Surrogate-model predictions

ML-estimated r2SCAN+rVV10 gives a Ni₃P(110) [I-4]/Rb₂P₃(111) [Fmmm] junction (remark: this method failed a lab check: work of separation) a work per unit area to separate the interface into two free surfaces of 1.06 J m-2.
ML-estimated r2SCAN+rVV10 predicts that a CoSn(20-21) [P6/mmm]/TiSi(210) [Pnma] junction has a work per unit area to separate the interface into two free surfaces of 2.57 J m-2.
ML-estimated r2SCAN+rVV10 gives R-3c Ni3C(01-12) on Pm-3m MgAu(110) a work per unit area to separate the interface into two free surfaces of 3.07 J m-2.
ML-estimated r2SCAN+rVV10 gives I4/mcm Ta2Ni(101) on Pm-3m FeCo(110) a work per unit area to separate the interface into two free surfaces of 5.02 J m-2.